Output of a DFT surrogate for possibly hypothetical materials.

crystal	theory	remark	electron barrier height [eV]
CoSi2 (110) [Fm-3m] on Cu2CdSiTe4 (001) [I-42m]	ML-r2SCAN+rVV10 with HSE06 band edges	this method failed a lab check	0.7